| Formula | Space group | Theory | Valence spin splitting [meV] |
|---|---|---|---|
| ZnPdF4 | P-1 | ML-r²SCAN+SOC | 0.00 |
| tetragonal SrCaBeTe3 | P4/mmm, No. 123 | ML-r²SCAN+SOC | 0.00 |